Properties predicted by machine learning (not calculations)

Y–Al–Si–Hf–O glass (12.7 at.% Y, 11.6 at.% Al, 7.5 at.% Si, 5.6 at.% Hf and 62.6 at.% O) by ML-r²SCAN with HSE06's shift (remark: a learned potential made the glass; this method failed a lab check) => predicted optical band gap (Tauc) 5.96 eV
Si–Ti–O–N glass (22.5 at.% Si, 14.4 at.% Ti, 41.6 at.% O and 21.5 at.% N) by ML-r²SCAN with HSE06's shift (remark: a learned potential made the glass; this method failed a lab check) => predicted optical band gap (Tauc) 3.52 eV
amorphous N59Al29Si7Ga5 oxide by ML-r²SCAN with HSE06's shift (remark: a learned potential made the glass; this method failed a lab check) => predicted optical band gap (Tauc) 4.73 eV
amorphous Mg5Se69Te26 by ML-r²SCAN with HSE06's shift (remark: a learned potential made the glass; this method failed a lab check) => predicted optical band gap (Tauc) 0.96 eV
Zr–Ba–O glass (25.9 at.% Zr, 11.1 at.% Ba and 63 at.% O) by ML-r²SCAN with HSE06's shift (remark: a learned potential made the glass; this method failed a lab check) => predicted optical band gap (Tauc) 5.23 eV
ZnGeTe glass (atomic ratio Zn:Ge:Te = 55:19:26) by ML-r²SCAN with HSE06's shift (remark: a learned potential made the glass; this method failed a lab check) => predicted optical band gap (Tauc) 1.06 eV
GaTeSe glass (atomic ratio Ga:Te:Se = 23:43:34) by ML-r²SCAN with HSE06's shift (remark: a learned potential made the glass; this method failed a lab check) => predicted optical band gap (Tauc) 0.79 eV
amorphous As43Ag9Se48 by ML-r²SCAN with HSE06's shift (remark: a learned potential made the glass; this method failed a lab check) => predicted optical band gap (Tauc) 1.10 eV
Hf–Zr–Sc–O–N glass (25.1 at.% Hf, 6.8 at.% Zr, 4 at.% Sc, 52.6 at.% O and 11.5 at.% N) by ML-r²SCAN with HSE06's shift (remark: a learned potential made the glass; this method failed a lab check) => predicted optical band gap (Tauc) 3.88 eV
Si–Al–O–N glass (29.4 at.% Si, 9.8 at.% Al, 35.3 at.% O and 25.5 at.% N) by ML-r²SCAN with HSE06's shift (remark: a learned potential made the glass; this method failed a lab check) => predicted optical band gap (Tauc) 5.35 eV
Si–Al–Li–Ba–O glass (19.2 at.% Si, 12.3 at.% Al, 3.8 at.% Li, 3.1 at.% Ba and 61.7 at.% O) by ML-r²SCAN with HSE06's shift (remark: a learned potential made the glass; this method failed a lab check) => predicted optical band gap (Tauc) 6.50 eV
amorphous Zr56Si22Ti22 oxide by ML-r²SCAN with HSE06's shift (remark: a learned potential made the glass; this method failed a lab check) => predicted optical band gap (Tauc) 4.47 eV
Al–Zr–Hf–O glass (16.6 at.% Al, 10.1 at.% Zr, 9.4 at.% Hf and 63.9 at.% O) by ML-r²SCAN with HSE06's shift (remark: a learned potential made the glass; this method failed a lab check) => predicted optical band gap (Tauc) 5.46 eV
SbTeS glass (atomic ratio Sb:Te:S = 22:60:18) by ML-r²SCAN with HSE06's shift (remark: a learned potential made the glass; this method failed a lab check) => predicted optical band gap (Tauc) 0.63 eV
amorphous La35Hf27Al27Zr11 oxide by ML-r²SCAN with HSE06's shift (remark: a learned potential made the glass; this method failed a lab check) => predicted optical band gap (Tauc) 5.53 eV
amorphous Zr42Ta26Hf17Mo15 oxide by ML-r²SCAN with HSE06's shift (remark: a learned potential made the glass; this method failed a lab check) => predicted optical band gap (Tauc) 4.20 eV
Si–Ca–Mg–O glass (22.2 at.% Si, 13.6 at.% Ca, 3.1 at.% Mg and 61.1 at.% O) by ML-r²SCAN with HSE06's shift (remark: a learned potential made the glass; this method failed a lab check) => predicted optical band gap (Tauc) 6.39 eV
GeAsSeS glass (atomic ratio Ge:As:Se:S = 17:36:11:36) by ML-r²SCAN with HSE06's shift (remark: a learned potential made the glass; this method failed a lab check) => predicted optical band gap (Tauc) 1.61 eV
GeSbSe glass (atomic ratio Ge:Sb:Se = 33:22:45) by ML-r²SCAN with HSE06's shift (remark: a learned potential made the glass; this method failed a lab check) => predicted optical band gap (Tauc) 0.70 eV
GeSiSbSe glass (atomic ratio Ge:Si:Sb:Se = 23:39:6:32) by ML-r²SCAN with HSE06's shift (remark: a learned potential made the glass; this method failed a lab check) => predicted optical band gap (Tauc) 1.02 eV
Ti–Si–O glass (21 at.% Ti, 12.3 at.% Si and 66.7 at.% O) by ML-r²SCAN with HSE06's shift (remark: a learned potential made the glass; this method failed a lab check) => predicted optical band gap (Tauc) 4.34 eV
La–P–O glass (37.3 at.% La, 2 at.% P and 60.8 at.% O) by ML-r²SCAN with HSE06's shift (remark: a learned potential made the glass; this method failed a lab check) => predicted optical band gap (Tauc) 4.86 eV
amorphous Al80Ti16Zr4 oxide by ML-r²SCAN with HSE06's shift (remark: a learned potential made the glass; this method failed a lab check) => predicted optical band gap (Tauc) 4.37 eV
amorphous Zr90Ca10 oxynitride with 50% N by ML-r²SCAN with HSE06's shift (remark: a learned potential made the glass; this method failed a lab check) => predicted optical band gap (Tauc) 2.99 eV
Ge–Zn–Hf–O glass (17 at.% Ge, 10.7 at.% Zn, 9.2 at.% Hf and 63.1 at.% O) by ML-r²SCAN with HSE06's shift (remark: a learned potential made the glass; this method failed a lab check) => predicted optical band gap (Tauc) 4.25 eV
Al–Sr–La–O glass (21.9 at.% Al, 14.6 at.% Sr, 6.4 at.% La and 57.1 at.% O) by ML-r²SCAN with HSE06's shift (remark: a learned potential made the glass; this method failed a lab check) => predicted optical band gap (Tauc) 5.40 eV
Si–K–B–O glass (23.4 at.% Si, 12.5 at.% K, 4.4 at.% B and 59.7 at.% O) by ML-r²SCAN with HSE06's shift (remark: a learned potential made the glass; this method failed a lab check) => predicted optical band gap (Tauc) 6.26 eV
amorphous Ta56Au29Bi15 oxide by ML-r²SCAN with HSE06's shift (remark: a learned potential made the glass; this method failed a lab check) => predicted optical band gap (Tauc) 3.90 eV
Zr–Hf–La–O–N glass (18 at.% Zr, 11.3 at.% Hf, 8.3 at.% La, 45.6 at.% O and 16.9 at.% N) by ML-r²SCAN with HSE06's shift (remark: a learned potential made the glass; this method failed a lab check) => predicted optical band gap (Tauc) 3.52 eV
Ti–Si–Ta–O glass (17.9 at.% Ti, 10.1 at.% Si, 4.6 at.% Ta and 67.4 at.% O) by ML-r²SCAN with HSE06's shift (remark: a learned potential made the glass; this method failed a lab check) => predicted optical band gap (Tauc) 4.33 eV
amorphous N49Si43Al8 oxynitride with 38% N by ML-r²SCAN with HSE06's shift (remark: a learned potential made the glass; this method failed a lab check) => predicted optical band gap (Tauc) 4.03 eV
Si–Ti–Mg–O glass (28.4 at.% Si, 3.1 at.% Ti, 2.7 at.% Mg and 65.8 at.% O) by ML-r²SCAN with HSE06's shift (remark: a learned potential made the glass; this method failed a lab check) => predicted optical band gap (Tauc) 4.75 eV